Machine-learning estimates, not calculations

{"formula": "α-Al2O3", "case": "nearest-neighbor pair of interstitial Be and Cu at an Al site", "xc": "ML-predicted HSE06", "binding energy with pair and constituents neutral [eV]": 9.28}
{"formula": "beta-Ga2O3", "case": "substitutional phosphorus on the gallium sublattice next to a gallium interstitial", "xc": "surrogate HSE06", "remark": "shallow levels aren't counted", "transition level above valence band (+3/+1) [eV]": 3.44}